Surrogate-model predictions

According to ML-HSE06, aluminum-site sodium complexed with aluminum-site iron in α-Al2O3 (R-3c) (remark: shallow levels aren't counted) has a (2+/1+) charge transition level above the VBM of 0.3 eV.

According to surrogate HSE06, nitrogen-site sulfur complexed with gallium-site arsenic in wurtzite GaN (remark: shallow levels aren't counted) has a (3+/1+) charge transition level below the CBM of 1.62 eV.

According to surrogate HSE06, Pd on Si's site next to a vacancy of Si in diamond cubic Si (Fd-3m) (remark: shallow levels aren't counted) has a (1-/2-) charge transition level above the VBM of 0.82 eV.

At the estimated HSE06 level, interstitial copper complexed with tin-site silicon in rutile SnO2 (remark: shallow levels aren't counted) shows a (3+/2+) charge transition level below the CBM of 2.61 eV.

At the ML-predicted HSE06 level, interstitial nitrogen complexed with carbon-site chlorine in 3C-SiC (remark: shallow levels aren't counted) shows a (1+/0) charge transition level above the VBM of 2.03 eV.

At the estimated HSE06 level, interstitial copper complexed with a substitutional platinum dopant in diamond-cubic Ge shows a binding energy E_b (energy released on pairing) for Pt_Ge[2-] + Cu_i[1+] → (Pt_Ge-Cu_i)[1-] of 0.87 eV.

According to ML-r²SCAN, Ta migration by the interstitial mechanism in HfZrO4 (Pc) (ordered ferroelectric, charge +2) has a migration barrier of 2.24 eV.

At the ML-HSE06 level, gallium-site molybdenum complexed with gallium-site silver in ZB GaAs shows a binding energy E_b (energy released on pairing) for Ag_Ga[1-] + Mo_Ga[2+] → (Ag_Ga-Mo_Ga)[1+] of 0.72 eV.

At the ML-HSE06 level, zinc-site barium complexed with zinc-site aluminum in monoclinic ZnGaInO4 (P2/m) (long-range-ordered alloy) shows a binding energy E_b (energy released on pairing) for Al_Zn[1+] + Ba_Zn[0] → (Al_Zn-Ba_Zn)[1+] of 0.16 eV.

At the surrogate HSE06 level, Nb on Si's site next to a vacancy of Si in alpha-quartz SiO2 (P3221) shows a binding energy E_b (energy released on pairing) for Nb_Si[1+] + V_Si[1-] → (Nb_Si-V_Si)[0] of 4.52 eV.

At the ML-HSE06 level, P on N's site next to interstitial Li in BN (F-43m) (remark: shallow levels aren't counted) shows a (1+/1-) charge transition level below the CBM of 0.56 eV.

At the ML-estimated HSE06 level, C on Zr's site next to Zn on Zr's site in monoclinic ZrO2 (P21/c) shows a binding energy E_b (energy released on pairing) for C_Zr[2-] + Zn_Zr[2-] → (C_Zr-Zn_Zr)[4-] of 0.03 eV.

According to ML-predicted HSE06, K on Hf's site next to Sr on Hf's site in monoclinic HfO2 (P21/c) has a binding energy E_b (energy released on pairing) for K_Hf[1-] + Sr_Hf[0] → (K_Hf-Sr_Hf)[1-] of 1.76 eV.

According to estimated r²SCAN, bromine interstitial migration in hexagonal La2O3 (P-3m1) (1+ charge state) has a migration barrier of 0.96 eV.

According to estimated HSE06, interstitial oxygen complexed with oxygen-site nitrogen in monoclinic Ga2O3 has a binding energy E_b (energy released on pairing) for N_O[3+] + O_i[1+] → (N_O-O_i)[4+] of 1.32 eV.

According to ML-estimated HSE06, oxygen-site nitrogen complexed with indium-site iron in bixbyite In2O3 (Ia-3) (remark: shallow levels aren't counted) has a (1+/0) charge transition level above the VBM of 1.95 eV.